These calculated values have been blurred a little, so none is exact

* baddeleyite (ZrO₂), Al–Sr complex (Al_Zr–Sr_Zr): approximate HSE06 (remark: the host may rearrange around Al_Zr–Sr_Zr(-1); the host may rearrange around Sr_Zr(0)) binding energy (positive if they attract) (Al_Zr(-1) + Sr_Zr(0) → Al_Zr–Sr_Zr(-1)) 2.11 eV
* wurtzite ZnO (space group P63mc), Cu on Zn's site next to Na on Zn's site: approximate HSE06 (remark: a level of Na_Zn may be missing) binding energy (positive if they attract) (between neutral defects) 0.49 eV
* monoclinic HfZrO₄ (space group Pc, #7), La–Ti complex (La_Hf–Ti_Hf), modeled as an ordered alloy: approximate HSE06 (remark: the host may rearrange around La_Hf–Ti_Hf(+2); the host may rearrange around La_Hf(+2); the host may rearrange around Ti_Hf(+2)) binding energy (positive if they attract) (Fermi level at the host's own trapped hole's level) 0.19 eV
* InGaZnO4 (space group P2/m), Ga on Zn's site next to Sn on Ga's site, an ordered alloy: approximate HSE06 binding energy (positive if they attract) (between neutral defects) -0.46 eV
* wurtzite AlN (space group P63mc), S on N's site next to S on N's site: approximate HSE06 binding energy (positive if they attract) (between neutral defects) 0.24 eV
* rutile GeO2 (space group P42/mnm), Ga on Ge's site next to Ga on Ge's site: approximate HSE06 binding energy (positive if they attract) (between neutral defects) -0.02 eV
* α-Al₂O₃ (space group R3̄c, #167), Mg–Cu complex (Mg_Al–Cuᵢ): approximate HSE06 (remark: Mg_Al–Cu_i can rearrange into a lower defect) binding energy (positive if they attract) (Mg_Al(-1) + Cu_i(+1) → Mg_Al–Cu_i(0)) 0.09 eV
* GaAs, S–Zn complex (S_As–Zn_Ga): approximate HSE06 binding energy (positive if they attract) (between neutral defects) 1.95 eV